Estimated by a model fitted to DFT

monoclinic HfO2, Cu_Hf substitution next to a N_O substitution | ML-HSE06 (remark: shallow levels aren't counted) | energy of the +4/+3 transition above the valence band top 0.91 eV